Learned estimates of DFT results (not calculations):

When a R-3c IrF3(0001)/R-3m B6O(10-11) stack is calculated with ML-r²SCAN+rVV10 with HSE06 band edges, the valence band discontinuity ΔEv (positive if higher in IrF3) is -0.2 eV.

We ran ML-r²SCAN+rVV10 with HSE06 band edges on R-3m MgCN2(01-12) on P63/mmc WS2(0001) and found that its valence band discontinuity ΔEv (positive if higher in MgCN2) is -0.6 eV.

We ran ML-r²SCAN+rVV10 with HSE06 band edges on a C2/c NdNbO4(010)/I41/a SrMoO4(001) stack (remark: 4f levels left out) and found that its valence band discontinuity ΔEv (positive if higher in NdNbO4) is 0.4 eV.

When a Fm-3m SrTe(100)/Fm-3m CaS(100) stack is calculated with ML-r²SCAN+rVV10 with HSE06 band edges, the valence band discontinuity ΔEv (positive if higher in SrTe) is 1.1 eV.

When a Pnma MoO3(100)/P41212 SiO2(101) stack is calculated with ML-r²SCAN+rVV10 with HSE06 band edges, the valence band discontinuity ΔEv (positive if higher in MoO3) is 0.1 eV.

When a P42/nmc ZrO2(100)/Pnma Mg2SiO4(010) stack is calculated with ML-r²SCAN+rVV10 with HSE06 band edges, the valence band discontinuity ΔEv (positive if higher in ZrO2) is 0.4 eV.

When Fm-3m GeTe(111) on R3c Ag3AsSe3(11-20) is calculated with ML-r²SCAN+rVV10 with HSE06 band edges, the valence band discontinuity ΔEv (positive if higher in GeTe) is 0.5 eV.

We ran ML-r²SCAN+rVV10 with HSE06 band edges on a Cmce BaB2Se6(001)/Pnma YAlO3(001) stack and found that its valence band discontinuity ΔEv (positive if higher in BaB2Se6) is 1.8 eV.